formula; symmetry; case; theory; remark; result
NbZrPtSn; Pmm2; -; ML-r²SCAN; -; reflectance (550 nm) 51.0 %
Hf6V18Zn3FeCo4; Amm2; -; ML-r²SCAN; -; least unscreened plasma energy over polarisations 1.61 eV
Mo2Ru; P-3m1; -; ML-r²SCAN; -; Debye temperature 445 K
Ge9Se7S2; C2/m; -; ML-r2SCAN+rVV10; -; minimum lattice thermal conductivity 0.656 W/(m K)
Sr2Ca3Mg25Te18S12; C2/m; -; ML-r2SCAN+rVV10; -; widest phonon gap 12 cm-1
Ca14H10FeN8O2; C2/m; -; ML-r2SCAN+rVV10; -; Curie Weiss temperature -31 K
SrAg10Mg2; Fmmm; -; ML-r²SCAN; -; resistivity times mean free path along worst axis 16.5 ×10⁻¹⁶ Ω m²
SrSc2Al2; P4/nmm; -; ML-r²SCAN; -; reflectance (650 nm) 53.5 %
SrTh4In2Co14Cu; I-4; -; ML-r²SCAN; -; Debye temperature 236 K
BaNa2MgF6; P21/c; -; ML-r²SCAN; -; elastic constant (C12) 39 GPa
SrTi3Au5; Pmma; -; ML-r²SCAN; -; cohesive energy with spin-orbit coupling 4.30 eV/atom
Pm-3m LaSn3(110) on Pnma LaScO3(001); -; -; ML-r2SCAN+rVV10; -; shortest distance across 2.27 Å
Zr2CuAl2; I4_1/amd; -; ML-r²SCAN; -; spin polarisation at Fermi level 0 %
BaAg2CdF6; P2_1/c; -; ML-r2SCAN shifted to the HSE06 gap; -; direct absorption at 589 nm 0.0 per μm
Au (100) [Fm-3m]/LaCuO2 (01-12) [R-3m] Schottky contact; -; -; ML-r2SCAN+rVV10 with HSE06 band edges; this method failed a lab check; hole barrier 1.69 eV
RhP2(20-1) surface; C2/c; -; ML-r²SCAN; -; predicted gap at face 0.01 eV
Ga2Se; R-3; -; ML-r2SCAN+rVV10; -; Young's modulus 46.3 GPa
BaSrZn2Cl8; I-4; -; ML-r²SCAN; -; hole mass (in the ab plane) 4.6 m_e
KSc(SO4)2; C2/m; -; ML-r2SCAN+U shifted to the HSE06 gap; -; birefringence at 589 nm 0.0226
mu-Mo6Fe7; -; -; ML-r²SCAN; -; widest phonon gap 0 cm-1
Ti8Ge3BiTe4; R-3m; -; ML-r²SCAN; -; interband ε2 (0.75 eV) 24.8
V2PtGe; P4_2/mmc; -; ML-r²SCAN; -; magnetisation 0.006 T
Ag3MgNi2F9; P1; -; ML-r2SCAN+U; -; magnon bandwidth 12.8 meV
MgGe2Se5; P-1; at 300 kelvin; ML-r2SCAN+rVV10; -; median speed (heat carriers) 1.80 km/s